Estimates from a network trained on simulations for real and hypothetical materials (not calculations).

interface of InSb0.0625P0.9375 with Ga0.5625In0.4375As, strained to Al0.4375Ga0.5625Sb (001) by ML-HSE06+SOC (remark: this method failed a lab check) => conduction-band edge of In0.4375Ga0.5625As above that of InP0.9375Sb0.0625 -0.31 eV
InAs0.625P0.375/In0.0625Al0.9375As0.75Sb0.25 on AlAs0.8125Sb0.1875(001) by ML-HSE06+SOC (remark: this method failed a lab check) => conduction-band edge of In0.0625Al0.9375As0.75Sb0.25 above that of InAs0.625P0.375 0.74 eV
interface of In0.5625Al0.3125Ga0.125P with Al0.4375Ga0.5625As0.75Sb0.25, strained to InP (001) by ML-HSE06+SOC (remark: this method failed a lab check) => conduction-band edge of Al0.4375Ga0.5625As0.75Sb0.25 above that of In0.5625Al0.3125Ga0.125P 0.01 eV
interface of InAs with In0.125Al0.875As0.125Sb0.875, strained to GaAs (001) by ML-HSE06+SOC (remark: this method failed a lab check) => conduction-band edge of In0.125Al0.875As0.125Sb0.875 above that of InAs 0.62 eV
interface of Al0.8125In0.1875Sb with InSb, strained to CdTe (001) by ML-HSE06+SOC (remark: this method failed a lab check) => conduction-band edge of InSb above that of In0.1875Al0.8125Sb -0.76 eV
interface of GaSb0.5As0.5 with In0.3125Al0.6875As0.375Sb0.625, strained to In0.0625Ga0.9375Sb (001) by ML-HSE06+SOC (remark: this method failed a lab check) => conduction-band edge of In0.3125Al0.6875As0.375Sb0.625 above that of GaAs0.5Sb0.5 0.72 eV
interface of Ga0.75In0.25N with Ga0.4375Al0.5625N, strained to ZnO (0001) by ML-HSE06+SOC (remark: this method failed a lab check) => conduction-band edge of Al0.5625Ga0.4375N above that of In0.25Ga0.75N 1.25 eV
interface of Ge0.59375Si0.40625 with Ge0.03125Si0.96875, strained to Ga0.25Al0.75As (001) by ML-HSE06+SOC (remark: this method failed a lab check) => conduction-band edge of Si0.96875Ge0.03125 above that of Si0.40625Ge0.59375 -0.48 eV
Ge/AlP0.5625Sb0.4375 on In0.625Ga0.375P(001) by ML-HSE06+SOC (remark: this method failed a lab check) => conduction-band edge of AlP0.5625Sb0.4375 above that of Ge 0.01 eV
interface of Ga0.125In0.875As with Ga0.4375Al0.5625As, strained to AlAs0.125Sb0.875 (110) by ML-HSE06+SOC (remark: this method failed a lab check) => conduction-band edge of Al0.5625Ga0.4375As above that of In0.875Ga0.125As 0.54 eV
interface of AlSb with Ga0.75Al0.25Sb, strained to GaSb (001) by ML-HSE06+SOC (remark: this method failed a lab check) => conduction-band edge of Al0.25Ga0.75Sb above that of AlSb -0.24 eV
interface of In0.0625Al0.125Ga0.8125N with Ga0.1875Al0.8125N, strained to GaN (0001) by ML-HSE06+SOC (remark: this method failed a lab check) => conduction-band edge of Al0.8125Ga0.1875N above that of In0.0625Al0.125Ga0.8125N 1.06 eV
interface of In0.375Al0.1875Ga0.4375N with Zn0.625Mg0.375O, strained to GaN (10−10) by ML-HSE06+SOC (remark: this method failed a lab check) => conduction-band edge of Mg0.375Zn0.625O above that of In0.375Al0.1875Ga0.4375N 0.78 eV
interface of GaSb0.4375As0.5625 with In0.75Al0.125Ga0.125As, strained to GaAs (001) by ML-HSE06+SOC (remark: this method failed a lab check) => conduction-band edge of In0.75Al0.125Ga0.125As above that of GaAs0.5625Sb0.4375 -0.54 eV
interface of Sn0.03125Ge0.96875 with Si, strained to Si0.9375Sn0.0625 (001) by ML-HSE06+SOC (remark: this method failed a lab check) => conduction-band edge of Si above that of Ge0.96875Sn0.03125 -0.56 eV
Si/Si0.21875Ge0.78125 on Si0.25Ge0.75(001) by ML-HSE06+SOC (remark: this method failed a lab check) => conduction-band edge of Si0.21875Ge0.78125 above that of Si 0.72 eV